At the ML-DFT-HSE06 level, RbNaPoCl6 (P312) shows an estimated fundamental gap including spin–orbit effects of 3.4 eV.

According to ML-r2SCAN+rVV10, Ti2N(110) (P42/mnm) on a Ti2AlC(0001) (P63/mmc) substrate has a d_min (film–substrate) of 2.4 angstrom.

According to ML-r2SCAN+rVV10, C5H4N2O5Ge (P1) has an estimated minimum direct band gap with spin-orbit coupling of 3.4 eV.

According to ML-HSE06+D3, Ga5As5H5I2BrCl2 (P3m1) has an estimated lowest direct bandgap of 1.4 eV.